Machine-learning estimates, not calculations

crystal  space group  system  method  E_b for Ag_Hf•• + Zr_Hf× -> (Ag_Hf–Zr_Hf)•• (positive = bound) [eV]
HfO2  Pca21, no. 29  complex formed by a substitutional Zr impurity at the Hf site and a substitutional Ag impurity at the Hf site  estimated HSE06 hybrid DFT  0.05